A fitted model's guesses (not calculations):

Compound; Symmetry; Case; Method; Remark; Result
monoclinic NH₄HS₂O₇; Cm; iodine atom occupying a sulfur lattice site (I(S)), at the defect's most favorable μ limit; ML-r²SCAN with HSE06 band edges; further charges may be stable; formation energy with Fermi level in mid gap 2.54 eV
triclinic CuHgCdZnAlTe₅; P1; molybdenum atom occupying an aluminum lattice site (Mo(Al)); an ML model of the study of a defect (r²SCAN, against HSE06's band edges); further charges may be stable; defect's formation energy in mid-gap, under the growth that favours it 1.88 eV